# Estimates from a network trained on simulations for real and hypothetical materials (not first-principles results)

| formula | space group | theory | remark | highest zone-center phonon frequency [cm-1] |
|---|---|---|---|---|
| KNa3P4O12·4H2O | #44 | ML-r²SCAN | without LO-TO splitting | 3698 |